None of the values below was calculated or measured; each is a machine-learned estimate of what the named method would yield. Some random noise has been added.

For rhenium replacing aluminum adjacent to selenium replacing nitrogen in wurtzite AlN, we find the estimated HSE06 pairing energy (positive = bound) for neutral defects to be 0.9 eV.
For the interface segregation energy (referenced to the dopant inside the semiconductor, negative if the best interface site attracts it) of S on a host lattice site at an interface site in the amorphous Ta0.8Zr0.2O2.4/SiGe3(001) stack (remark: an idealized interface; a learned potential made the glass), estimated r2SCAN yields about -1.53 eV.
Estimated HSE06 predicts the pair binding energy for neutral pair from neutral constituents (positive means attraction) for the Sᵢ–Nb_Zr center in zircon-type ZrSiO₄ to be 4.60 eV.
When the Sc interstitial at the junction of TaMoN and SiGe(110) (remark: an idealized interface) is treated with estimated r2SCAN, the segregation energy (dopant energy at the best interface site minus that inside the semiconductor) is about -3.30 eV.
The value we adopt for the estimated HSE06 interstitial binding energy (relative to the existing neutral cluster and a distant neutral interstitial, positive if bound) of the Hf interstitial bound to the Zn2V complex in diamond cubic Si (Fd-3m) is about 2.74 eV.
In the estimated HSE06 description of substitutional niobium on the silicon site neighboring substitutional vanadium on the germanium site in zinc blende Si0.5Ge0.5 (atomically ordered alloy), the binding energy E_b for neutral pair from neutral constituents (isolated defects minus complex) is 1.30 eV.
The entry for Bi(0001) bonded to Ta2Si(101) with F at a coverage of 1.29 ML in between (remark: not checked against measurements) records the estimated r2SCAN relaxed work of separation as about 0.0 J/m^2.
The estimated HSE06 number for the binding energy (positive if they attract) (between neutral defects) of the Li$_\text{Ge}$–W$_\text{Ge}$ pair in diamond-cubic germanium (Fd$\bar{3}$m) is 1.43 eV.
We report the estimated HSE06 binding energy of the complex for neutral defects (isolated defects minus complex) for a Si–As defect pair (Si_Ge–As_Ge) in Ge as 0.11 eV.
For the relaxed separation work (lower of the values for leaving the impurity on the film or on the substrate) for Ni(001)/Ta-terminated ε-TaN-structured TaN(0001) with C at an areal density of 3.2 nm^-2 between film and substrate (remark: this method has passed no lab check, and failed one on pairs that react), the estimated r2SCAN+rVV10 value is 5.4 J/m^2.
The estimated HSE06 prediction for the binding energy E_b (neutral pair from neutral constituents, positive = bound) of a defect pair of a Be-for-Mg substitution and a Ti-for-Mg substitution in MgO is 1.23 eV.
Estimated HSE06 | substitutional F on the Te site paired with Mn at an interstitial site in ZnTe | binding energy (positive if they attract) (between neutral defects) | 0.6 eV
Turning to an extra F atom between lattice sites sitting between the Sn film and the Si(001) surface (remark: an idealized interface), the estimated r2SCAN segregation energy (minimum dopant energy over interface sites minus its energy within the semiconductor) amounts to about -1.95 eV.
The table lists the estimated HSE06 binding energy (positive if they attract) (between neutral defects) for a pair made of Be at the Ge position and an interstitial F atom in zinc-blende SiGe (an ordered alloy) as 1.2 eV.
For reference, the estimated r2SCAN solute segregation energy (energy with the dopant at its preferred interface site less that with it in the semiconductor) for the LaPb3/Ge(001) heterointerface hosting Cl at an interstitial site (remark: an idealized interface) is about -4.1 eV.
